Estimated by a model fitted to DFT

## baddeleyite (ZrO$_2$), Ba$_{Zr}$-Sr$_{Zr}$ associate
estimated HSE06 hybrid DFT results
remark: shallow levels aren't counted
charge-state transition level (2-/0) referenced to the VBM: 1.59 eV

## Al2O3 [C2/m], Co migration by the interstitial mechanism, θ-phase, charge +1
surrogate r2SCAN meta-GGA results
migration barrier: 0.26 eV

## zinc-blende GaP [#216], Si$_{P}$-Ta$_{Ga}$ associate
ML-HSE06 hybrid DFT results
E$_{bind}$ (isolated defects minus complex) for n-type limit, E$_F$ = E$_c$: 0.11 eV

## monoclinic HfO$_2$ [#14], Mo$_{Hf}$-O$_{i}$ associate
surrogate HSE06 hybrid DFT results
remark: shallow levels aren't counted
charge-state transition level (-/0) referenced to the VBM: 3.1 eV